{"compound": "SrMg3C4O12", "space_group": "No. 155", "method": "ML-HSE", "n_max − n_min": 0.143}
{"compound": "BiGdYSrO6", "space_group": "No. 7", "method": "ML-r²SCAN", "n_max − n_min": 0.082}
{"compound": "ScSbS3", "space_group": "C2/m", "method": "ML-r2SCAN and r2SCAN+rVV10", "n_max − n_min": 0.516}
{"compound": "MgAg2SiS4", "space_group": "No. 14", "method": "ML-HSE", "n_max − n_min": 0.086}
{"compound": "MnAl2TeS3", "space_group": "P1", "method": "ML-HSE", "n_max − n_min": 0.046}
{"compound": "BaZnSiO4", "space_group": "C2/m", "method": "ML-HSE", "n_max − n_min": 0.031}
{"compound": "Ga7InAl5Sb12P", "space_group": "No. 216", "method": "ML-r2SCAN, of the electrons alone, at long wavelengths", "n_max − n_min": 0.006}
{"compound": "MoV2SnSrO11", "space_group": "No. 9", "method": "ML-r2SCAN and HSE06", "n_max − n_min": 0.083}